Estimated by a model fitted to DFT

compound; method; remark; result
Fd-3m YRh2(110) on Fddd Sc2S3(001); ML-predicted r2SCAN+rVV10; this method failed a lab check: work of separation; separation work 1.94 J/m2
trigonal GeO2(10-10) covered by orthorhombic CaNb2O4(010); ML-predicted r2SCAN+rVV10; -; separation work 2.2 J/m2
cubic Si(110) covered by cubic LaPd3(100); ML-predicted r2SCAN+rVV10; this method failed a lab check: work of separation; separation work 3.68 J/m2
cubic NaBr(110) covered by orthorhombic FeAl6(001); ML-predicted r2SCAN+rVV10; this method failed a lab check: work of separation; separation work 0.41 J/m2
hexagonal WC(10-10) covered by orthorhombic Mo2C(101); ML-predicted r2SCAN+rVV10; -; separation work 4.96 J/m2
rhombohedral LiTaO3(11-20) covered by cubic V(100); ML-predicted r2SCAN+rVV10; this method failed a lab check: work of separation; separation work 2.49 J/m2
hexagonal HfB2(11-20) covered by cubic TbHg(111); ML-predicted r2SCAN+rVV10; -; separation work 3.25 J/m2
K(110) bonded to MgAl2O4(001) (spinel type); ML-predicted r2SCAN+rVV10; this method failed a lab check: a work of adhesion's change between two substrates; ideal work of separation (W_sep) 0.34 J/m2
cubic Na3OCl(100) covered by tetragonal Ca4Bi2O(001); ML-predicted r2SCAN+rVV10; -; separation work 0.88 J/m2
Pm-3m SrMg(111) on Pm-3m HoHg(111); ML-predicted r2SCAN+rVV10; -; separation work 1.86 J/m2
F-43m AlSb(111)B on P-3m1 CaCd2P2(0001); ML-predicted r2SCAN+rVV10; -; separation work 1.15 J/m2
cubic Mo3Ge(100) covered by TiSi2(001) [Cmcm]; ML-predicted r2SCAN+rVV10; -; separation work 3.59 J/m2